Estimates for ideal, clean interfaces

With estimated r²SCAN+rVV10, we obtain for Ti-ended Ti<sub>2</sub>SC(0001) covered by Nb(110) (remark: this method has passed no lab check, and failed one on pairs that react) an ideal work of separation of 4.22 J m-2.
With estimated r²SCAN+rVV10, we obtain for C49-structured TiSi<sub>2</sub>(010) covered by TiN(001) (remark: this method has passed no lab check, and failed one on pairs that react) an ideal work of separation of 2 J m-2.